Crystal	Space group	Theory	Cohesive energy [eV per atom]
Dy₂Ru₂Be	Immm, orthorhombic	ML-r²SCAN	5.3
Sr₂La₄Al₆Si₃	C2/m, monoclinic	ML-r²SCAN	4.2